formula	space group	functional	volume-specific absorption cross-section σ_abs/V of a small sphere in H₂O (700–1350 nm) [μm²/μm³]
BaPdAlSi2	I-4m2, tetragonal	ML-r2SCAN	6.98
La3Ni4P4	Immm, orthorhombic	ML-r2SCAN	6.50
Zr4ONb	C2/c, monoclinic	ML-r2SCAN	4.24
La2FeMg	P21/m	ML-r2SCAN	5.24
Zr4InB2Sb	P321	ML-r2SCAN	5.49
Sr4Ag2Au5	P2/m	ML-r2SCAN	9.5
Ba2Mg3HgSn4	P-4m2	ML-r2SCAN	7.28
ZrTi2Ni15S6	P-1	ML-r²SCAN+rVV10	4.65
ScOCo2	P4/mmm, tetragonal	ML-r2SCAN	4.52
ThNiSn6Pd4Pt10	Cmmm, orthorhombic	ML-r2SCAN	3.58
PdRh2	Immm, orthorhombic	ML-r2SCAN	1.48
V3NbRh4	Pmma, orthorhombic	ML-r2SCAN	3.24